Estimated by a model fitted to DFT

{"compound": "HfO2", "space_group": "Pca21", "system": "Lu on Hf's site next to Sc on Hf's site", "method": "ML-predicted HSE06", "remark": "shallow levels aren't counted", "(0/+) defect level above the top of the valence band [eV]": 0.53}
{"compound": "4H-SiC", "system": "complex formed by a C antisite on the Si site and Ti replacing Si", "method": "ML-predicted HSE06", "binding energy (isolated defects minus complex) for Fermi energy at the valence band edge [eV]": 0.07}
{"compound": "alpha-Al2O3", "space_group": "R-3c", "system": "vacancy of O next to interstitial Cu", "method": "estimated HSE06", "binding energy (isolated defects minus complex) for V(O)[+] + Cu(i)[+] -> (V(O)-Cu(i))[2+] [eV]": 0.89}
{"compound": "α-quartz SiO2", "system": "complex formed by Be replacing Si and N replacing O", "method": "ML-HSE06", "remark": "shallow levels aren't counted", "(2−/−) defect level below the bottom of the conduction band [eV]": 3.01}